| Formula | Space group | Method | Remark | Result |
|---|---|---|---|---|
| CoSc3O6 | R3 | ML-r2SCAN+U | - | static ε_r 15.3 |
| C12H20MgN2 | P-1 | ML-G0W0 with spin-orbit coupling | - | estimated band gap 5.07 eV |
| junction between SiGe (Ge content 50%) and Si0.5Ge0.375Sn0.125 on a (110) Ge substrate | - | ML-HSE06+SOC | this method failed a lab check | barrier height for electrons going from Si0.5Ge0.5 to Si0.5Ge0.375Sn0.125 -0.01 eV |
| K(110) on Ti-ended PbTiO3(100) (tetragonal perovskite structure) | - | ML-r2SCAN+rVV10 with HSE06 band edges | - | Schottky barrier to the conduction band 0.15 eV |